Approximate values: calculated results with some random noise added.

In the case of a defect pair of a carbon substitutional on aluminum and a calcium substitutional on aluminum in α-aluminium oxide (No. 167) (remark: the host may rearrange around C_Al–Ca_Al(+2)), the association energy (isolated defects minus complex) for (C<sub>Al</sub>-Ca<sub>Al</sub>)<sup>2+</sup> from C<sub>Al</sub><sup>1+</sup> + Ca<sub>Al</sub><sup>1+</sup> from approximate DFT-r2SCAN is 1.05 eV.
Using approximate r2SCAN (VASP, relaxed), we find that the electron injection barrier shift for C_Ge at the a-Ti<sub>0.50</sub>(Si,Ge)0.50/Si<sub>0.5</sub>Ge<sub>0.5</sub> contact (plane 2, site 5, 3 Ge + 1 Si neighbours, wide sample 9) is 0.02 eV.
[approximate r2SCAN+rVV10 with HSE06 band edges] The valence band offset ΔE<sub>v</sub> (positive if lower in Cu<sub>2</sub>WS<sub>4</sub>) for Cu2WS4 on MoTe2 (remark: this method failed a lab check: barrier for holes) is 1.36 eV.
For F on O's site next to N on O's site in θ-Al2O3 (C2/m), the approximate PBE0 transition level (0/2-) above E<sub>v</sub> is 6.55 eV.
The approximate HSE06 + spin-orbit coupling value of the valence band offset ΔE<sub>v</sub> (positive if lower in Al<sub>0.125</sub>Ga<sub>0.875</sub>As<sub>0.0625</sub>Sb<sub>0.9375</sub>) for an InAlAs (In fraction 0.9375)/Al<sub>0.125</sub>Ga<sub>0.875</sub>As<sub>0.0625</sub>Sb<sub>0.9375</sub> heterostructure, coherently strained to (001)-oriented GaSb is about -0.5 eV.
Q: What is the approximate DFT-HSE06 metastable double acceptor level (1-/2-) below E<sub>c</sub> for a strontium monovacancy in antiferrodistortive strontium titanium oxide (remark: sensitive to the host's soft mode; the perfect host can distort, which the reference lacks)? A: about 3.3 eV.
Approximate DFT-HSE06 association energy (isolated defects minus complex) for (Cl<sub>O</sub>-Cl<sub>O</sub>)<sup>0</sup> from Cl<sub>O</sub><sup>1-</sup> + Cl<sub>O</sub><sup>1+</sup> for Cl on O's site next to Cl on O's site in α-Al2O3 (R-3c) (remark: the host may rearrange around Cl_O(-1)): 1.2 eV.
Q: What is the approximate DFT-r2SCAN association energy (isolated defects minus complex) for (Be<sub>C</sub>-P<sub>C</sub>)<sup>0</sup> from Be<sub>C</sub><sup>1-</sup> + P<sub>C</sub><sup>1+</sup> for Be on C's site next to P on C's site in C (Fd-3m)? A: about 1.32 eV.
For migration of the Cr<sub>W</sub>–V<sub>W</sub> pair in W (wolfram) (remark: The final single points moved r2SCAN's barrier by +0.25 eV, so it depends on the k-points, or on which electronic state a run finds), approximate DFT-r2SCAN gives the solute–vacancy binding energy E<sub>b</sub> (E<sub>b</sub> > 0 for attraction) as about 0.01 eV.
When Be substituting for Al or Ga at the Al<sub>0.25</sub>Ga<sub>0.75</sub>N/GaN(0001) interface (2.85×10¹⁴/cm²) is treated with approximate DFT-HSE06, the energy for Ga-site substitution in the GaN interior with respect to the main interfacial site is 0.01 eV.
The approximate r2SCAN (VASP, relaxed, force limit: 0.01) functional places the electron injection barrier shift for the Si/amorphous Ti<sub>0.50</sub>Si<sub>0.50</sub> interface (sample 23) with Sb in place of Si at site 4 of layer 2 (neighboring atoms: 2 Ti and 3 Si) at -0.20 eV.
When Sc substituting for Al or Ga at the AlAs/GaAs(001) interface (1.56×10¹⁴/cm²) is treated with approximate DFT-r2SCAN, the segregation energy E<sub>seg</sub> from the GaAs interior is -0.1 eV.
The transition level (3+/1+) above E<sub>v</sub> that approximate DFT-HSE06 assigns to a defect pair of a tungsten substitutional on indium and interstitial hydrogen in bixbyite indium sesquioxide (remark: at or just beyond a band edge in HSE06) is 2.7 eV.
According to approximate r2SCAN+rVV10 with HSE06 band edges, the valence band offset ΔE<sub>v</sub> (positive if lower in BiAlO<sub>3</sub>) for Pm-3m Rb3AuO(110) on R3c BiAlO3(11-20) equals 1.74 eV.
Within approximate DFT-HSE06, the dopant segregation energy (interface minus Si bulk) for Bi incorporated on Ge or Si sites at the boundary between the Si<sub>0.5</sub>Ge<sub>0.5</sub> layer and the underlying Si(111) (1.95×10¹⁴/cm²) (remark: the alloy is an ordered stand-in) comes to 0.00 eV.
We report the approximate DFT-HSE06 relative energy (Ga site in the 2nd atomic layer of GaAs vs. main interface site) for Si substituting for Al or Ga at the AlAs/GaAs(001) interface (1.56×10¹⁴/cm²) as about 0.00 eV.
Turning to HgCdTe<sub>2</sub>(001) [zincblende (100)] on a magnesium tantalate (100) substrate, the approximate r2SCAN+rVV10 with HSE06 band edges conduction band offset ΔE<sub>c</sub> (positive if lower in MgTa<sub>2</sub>O<sub>6</sub>) amounts to about -0.18 eV.
Note on In0.625Ga0.375As/InP on InP(110): valence band offset ΔE<sub>v</sub> (positive if lower in InP) with approximate HSE06 + spin-orbit coupling is 0.5 eV.
